| Formula | Symmetry | System | Theory | Remark | Predicted band gap at the surface [eV] |
|---|---|---|---|---|---|
| Ga1 O6 Pr3 (010) | Cmc21, orthorhombic | - | ML-DFT (r2SCAN) | 4f levels left out | 3.33 |
| Mg1 Mn1 O6 Te1 (0001) | P-31c, trigonal | - | ML-r2SCAN+U | - | 2.06 |
| ordered In0.25Al0.75Sb (102) | I-42m, tetragonal | - | ML-DFT (r2SCAN) | - | 0.96 |
| NiPtO3 | R-3 | (0001) surface | ML-r2SCAN+U | - | 2.10 |